Estimated by a model fitted to DFT

4H-SiC in P6_3mc, No. 186, defect pair of B replacing Si and N replacing Si by ML-estimated HSE06 hybrid DFT → binding energy for B_Si^{-} + N_Si^{+} ⇌ (B_Si–N_Si)^{0} (positive = bound) 0.72 eV
monoclinic HfO2, I_i migration, charge state -1 by ML-estimated r2SCAN meta-GGA → migration barrier 1.69 eV